Approximate values from a learned model for possibly hypothetical materials (not calculations):

Task: estimate the ML-r2SCAN+rVV10 result for the (001) surface of In4GaAs5 in I-4m2 (from the bulk band edges).
Answer: E<sub>vac</sub> − E<sub>VBM</sub> 4.8 eV

Q: What does ML-r2SCAN+U give for C<sub>2</sub>HAgN<sub>4</sub>O<sub>2</sub> in P2<sub>1</sub>/c, No. 14?
A: The formation energy is 0.1 eV per atom.

Task: estimate the ML-r2SCAN+U result for Nb<sub>2</sub>Mo<sub>2</sub>O<sub>11</sub> (niobium molybdenum oxide) in P-1, No. 2.
Answer: conduction-band effective mass 1.1 m_e

Q: What does ML-r²SCAN give for Y<sub>2</sub>Pd<sub>4</sub>Ru<sub>3</sub> intermetallic in Cmce, No. 64?
A: The G is 52 GPa.

Q: What does ML-r2SCAN+rVV10 with HSE06 band edges give for BaPd (010)/ZnGeP<sub>2</sub> (110) (remark: this method failed a lab check)?
A: The Schottky barrier Φ<sub>n</sub> is 1.1 eV.

Q: What does ML-r²SCAN give for Ca<sub>2</sub>Nb<sub>2</sub>Ni<sub>2</sub>WO<sub>12</sub> in Cm, No. 8?
A: The ε(0) is 31.

Task: estimate the ML-DD-RSH-CAM result for S vacancy in VS3 in P-1 (remark: further charges may be stable).
Answer: charge-state transition level (+1/0) referenced to the VBM 0.4 eV

Task: estimate the ML-HSE06+SOC result for GaAs0.4375P0.5625/Cd0.5625Mg0.4375S on Zn0.625Cd0.375Se(001) (remark: this method failed a lab check).
Answer: VBM of the first layer relative to the second layer 1.7 eV